Calculated results with some random noise added

{"formula": "α-Al2O3", "case": "vacant O site beside an O vacancy", "xc": "approximate HSE06", "-1/-2 level relative to the VBM [eV]": 7.54}
{"formula": "SiO2", "sg": "P3221", "case": "S_O bound to a nearest-neighbour O vacancy with charge 0, α-quartz", "xc": "approximate r2SCAN", "remark": "At the highest saddle the closed shell isn't the lowest electronic state", "migration barrier (along [0 0 1]) [eV]": 5.44}
{"formula": "polar orthorhombic HfO2", "case": "Y_Hf substitutional defect next to a vacancy on the O sublattice", "xc": "approximate HSE06", "binding energy (positive if they attract) (Y_Hf(0) + v_O(+2) → Y_Hf–v_O(+2)) [eV]": 0.3}
{"formula": "HfZrO4", "sg": "Pc", "case": "nearest-neighbor pair of substitutional Y on the Hf sublattice and Mg substituting for Hf, an ordered alloy", "xc": "approximate HSE06", "remark": "Mg_Hf–Y_Hf can rearrange into a lower defect; the host may rearrange around Mg_Hf(+1); a lower state of Mg_Hf(+1) may be missing", "stabilization energy of the pair in Mg_Hf(+1) + Y_Hf(-1) → Mg_Hf–Y_Hf(0) [eV]": 0.81}
{"formula": "ZnSe", "sg": "F-43m", "case": "vacancy-mediated calcium diffusion, zinc-blende, on Zn's site, paired with a vacancy of Zn, charge -2", "xc": "approximate r2SCAN", "remark": "The r2SCAN search in 128 sites also met a path whose top is at only about 1.3 eV", "activation energy for migration (in all three dimensions) [eV]": 1.46}
{"formula": "3C-SiC", "case": "nearest-neighbor pair of substitutional boron on the silicon sublattice and an aluminum atom occupying a silicon site", "xc": "approximate HSE06", "thermodynamic 0/-1 level above the valence band [eV]": 0.38}
{"formula": "wurtzite GaN", "sg": "P63mc", "case": "Sn on Ga's site next to interstitial N", "xc": "approximate HSE06", "thermodynamic charge transition level (+1/0) from the valence band [eV]": 2.2}
{"formula": "BN", "sg": "F-43m", "case": "boron vacancy next to a missing nitrogen atom", "xc": "approximate HSE06", "-1/-2 transition level relative to the CBM (downward) [eV]": 3.1}
{"formula": "Au", "sg": "Fm-3m", "case": "Mg_Au–V_Au complex, fcc", "xc": "approximate r2SCAN", "migration energy (in all three dimensions) [eV]": 0.63}
{"formula": "beta-Si3N4", "case": "C_Si-Ti_Si pair", "xc": "approximate HSE06", "energy of the 0/-1 transition below the conduction band bottom [eV]": 2.68}
{"formula": "bixbyite Y2O3", "case": "S atom at an interstitial site, q = +2", "xc": "approximate r2SCAN", "activation energy for migration (in all three dimensions) [eV]": 1.3}
{"formula": "wurtzite AlN", "case": "substitutional zinc on the aluminum sublattice beside sulfur substituting for nitrogen", "xc": "approximate HSE06", "transition level for +1/0 relative to the VBM [eV]": 0.76}
{"formula": "YF3", "sg": "Pnma", "case": "interstitial Ar atom, q = 0, orthorhombic", "xc": "approximate r2SCAN", "remark": "In r2SCAN another form that isn't compact lies up to 0.2 eV below the one that the barrier counts from", "activation energy for migration (along [0 1 0]) [eV]": 0.38}
{"formula": "diamond", "case": "single B atom replacing C adjacent to O on the C sublattice", "xc": "approximate HSE06", "reaction energy gain for B_C(-1) + O_C(+1) → B_C–O_C(0) [eV]": 3.15}
{"formula": "orthorhombic Si2N2O", "case": "substitutional C on the N site paired with the N-on-O substitution at nearest-neighbour distance", "xc": "approximate HSE06", "binding energy of the neutral pair [eV]": 0.08}
{"formula": "diamond cubic Si", "case": "1NN complex of S on the Si sublattice with one Au atom in place of a host Si atom", "xc": "approximate HSE06", "binding energy (positive if they attract) (Au_Si(-1) + S_Si(0) → Au_Si–S_Si(-1)) [eV]": 1.78}
{"formula": "cubic BAs", "case": "silicon replacing a boron atom beside carbon substituting for arsenic", "xc": "approximate HSE06", "neutral complex dissociation energy [eV]": 3.53}
{"formula": "YOF", "sg": "R-3m", "case": "migration of interstitial Mn, rhombohedral, charge +3, unpaired electrons: 4", "xc": "approximate HSE06", "remark": "r2SCAN's barrier changed by +0.32 eV from the smaller supercell to the larger, so it may not be converged in the cell's size; In r2SCAN a form with the displaced host atom further from the guest, or the host further rearranged, lies up to 0.4 eV below the lowest compact form; In r2SCAN the search met a form with two or more host atoms on other elements' sites, 2.9 eV under the path's top; The r2SCAN search in 96 sites also met a path whose top is at only about 2.0 eV; The lowest form's or the saddle's largest moves, in the smaller cell and then in HSE06, add up to over 0.8 Å, so HSE06's value is less sure", "rate-limiting migration barrier (within the (0 0 1) plane) [eV]": 2.57}
{"formula": "rutile TiO2", "sg": "P42/mnm", "case": "Mg-on-Ti substitution paired with one Mg atom in place of a host Ti atom at nearest-neighbour distance", "xc": "approximate HSE06", "remark": "sensitive to the host's soft mode; the host may rearrange around Mg_Ti–Mg_Ti(0)", "charge-conserving binding energy for Mg_Ti(0) + Mg_Ti(0) → Mg_Ti–Mg_Ti(0) [eV]": 1.03}
{"formula": "monoclinic ZrO2", "case": "germanium on the zirconium site next to substitutional hafnium on the zirconium sublattice", "xc": "approximate HSE06", "binding energy (positive if they attract) (Fermi level at the host's own trapped hole's level) [eV]": 0.04}
{"formula": "cubic GaAs", "case": "1NN complex of N occupying one As site with substitutional Sn on the Ga site", "xc": "approximate HSE06", "complex binding energy, N_As(0) + Sn_Ga(+1) + 2 e⁻ → N_As–Sn_Ga(-1) [eV]": 0.48}
{"formula": "CaF2", "sg": "Fm-3m", "case": "La on Ca's site next to interstitial F", "xc": "approximate HSE06", "remark": "the host may rearrange around La_Ca–F_i(-2); the host may rearrange around La_Ca(-1)", "complex binding energy, La_Ca(-1) + F_i(-1) → La_Ca–F_i(-2) [eV]": -0.41}
{"formula": "CuAu-I ordered InGaAs2", "sg": "P-4m2", "case": "vacant In site, an ordered alloy", "xc": "approximate HSE06", "remark": "v_In can rearrange into a lower defect", "depth of the 0/-1 level below the CBM [eV]": 0.96}
{"formula": "zinc-blende SiGe", "sg": "F-43m", "case": "substitutional boron on the silicon sublattice paired with antimony in place of one silicon atom, an ordered alloy", "xc": "approximate HSE06", "remark": "B_Si(-1) can rearrange into a lower defect", "binding energy at E_F = the conduction band's bottom [eV]": 0.43}
{"formula": "zinc-blende GaSb", "case": "interstitially diffusing Br in charge state +1", "xc": "approximate HSE06", "remark": "The final single points moved r2SCAN's barrier by -0.14 eV, so it depends on the k-points, or on which electronic state a run finds", "migration barrier (in all three dimensions) [eV]": 1.38}
{"formula": "hexagonal La2O3", "case": "Ru(i), q = +1, unpaired electrons: 1", "xc": "approximate HSE06", "migration energy (within the (0 0 1) plane) [eV]": 1.71}
{"formula": "α-quartz GeO2", "case": "P atom occupying a Ge site paired with Y on the Ge site", "xc": "approximate HSE06", "remark": "Y_Ge can rearrange into a lower defect", "binding energy (attraction positive) for P_Ge(+1) + Y_Ge(0) → P_Ge–Y_Ge(+1) [eV]": 1.1}